Estimated by a model fitted to DFT

estimated HSE06 predicts that I on Si's site next to interstitial Si in diamond cubic Si in Fd-3m has a binding energy of the complex (I$_{Si}^{0}$ + Si$_{i}^{0}$ -> (I$_{Si}$-Si$_{i}$)$^{0}$, positive means attraction) of 2.59 eV. estimated HSE06 predicts that Cl on O's site next to La on In's site in bixbyite In2O3 in Ia-3 has a binding energy of the complex (Cl$_{O}^{+}$ + La$_{In}^{0}$ -> (Cl$_{O}$-La$_{In}$)$^{+}$, positive means attraction) of -0.02 eV. estimated HSE06 gives N on O's site next to a vacancy of Hf in monoclinic HfO2 in P21/c a binding energy of the complex (N$_{O}^{-}$ + Vac$_{Hf}^{-}$ -> (N$_{O}$-Vac$_{Hf}$)$^{2-}$, positive means attraction) of 2.39 eV. estimated HSE06 gives Li on B's site next to Si on As's site in cubic BAs in F-43m a binding energy of the complex (Li$_{B}^{0}$ + Si$_{As}^{-}$ -> (Li$_{B}$-Si$_{As}$)$^{-}$, positive means attraction) of 0.43 eV. ML-predicted HSE06 gives As on Zr's site next to C on O's site in monoclinic ZrO2 in P21/c a binding energy of the complex (Fermi level at the host's own trapped hole's level, positive means attraction) of -0.27 eV. estimated HSE06 predicts that a N interstitial defect next to O replacing Se (N$_{i}$–O$_{Se}$) in cubic ZnSe has a binding energy of the complex (E$_F$ at the CBM, positive means attraction) of 0.65 eV. ML-predicted HSE06 predicts that Mn on Ga's site next to Mn on Ga's site in wurtzite GaN in P63mc has a binding energy of the complex (Mn$_{Ga}^{-}$ + Mn$_{Ga}^{0}$ -> (Mn$_{Ga}$-Mn$_{Ga}$)$^{-}$, positive means attraction) of 0.46 eV. estimated HSE06 gives Hf on Ga's site next to interstitial F in beta-Ga2O3 in C2/m a binding energy of the complex (neutral pair from neutral constituents, positive means attraction) of 3.81 eV. ML-predicted HSE06 gives a N interstitial defect next to Mg replacing Zr (N$_{i}$–Mg$_{Zr}$) in ordered Hf$_{0.5}$Zr$_{0.5}$O$_2$ in Pc, No. 7 (ordered alloy phase) a binding energy of the complex (neutral pair from neutral constituents, positive means attraction) of 3.95 eV. surrogate HSE06 predicts that a N vacancy defect next to Cl replacing N (VN–ClN) in h-BN in P6$_3$/mmc, No. 194 has a binding energy of the complex (Cl$_{N}^{+}$ + Vac$_{N}^{0}$ -> (Cl$_{N}$-Vac$_{N}$)$^{+}$, positive means attraction) of 2.55 eV. ML-estimated HSE06 gives P replacing Cu next to In replacing Cu (PCu–InCu) in cuprite Cu$_2$O a binding energy of the complex (E$_F$ at the VBM, positive means attraction) of -1.39 eV. surrogate HSE06 predicts that Nb replacing W next to Na replacing W (NbW–NaW) in tungstenite (WS$_2$) in P6$_3$/mmc, No. 194 has a binding energy of the complex (neutral pair from neutral constituents, positive means attraction) of 0.29 eV.